Machine-learning estimates, not calculations

Compound; Theory; Remark; Interface separation energy [J m-2]
tetragonal Nb₃Si₂(111) grown on tetragonal Ta₅Ge₃(110); estimated r2SCAN+rVV10; -; 4.41
hexagonal AuSn(101̄0) grown on CuAu-type NbIr(110); estimated r2SCAN+rVV10; -; 3.05
tantalum nitride (101̄0) [P6̄2m] grown on orthorhombic copper germanide (100); estimated r2SCAN+rVV10; -; 2.94
Cu3Au-type HfIr₃(100) grown on hexagonal LaZn₅(0001); estimated r2SCAN+rVV10; -; 4.69
hexagonal CaIn₂P₂(101̄0) grown on rhombohedral RbLuS₂(101̄4); estimated r2SCAN+rVV10; -; 0.5
tetragonal tantalum dioxide (100) grown on orthorhombic copper germanium telluride (010); estimated r2SCAN+rVV10; -; 0.28
CsCl-type HoMg(100) grown on cubic TiW(110) [bcc (110)]; estimated r2SCAN+rVV10; -; 2.91
Pnma PtGe(001) on P4/nmm PbClF(001); estimated r2SCAN+rVV10; this method failed a lab check: work of separation; 0.34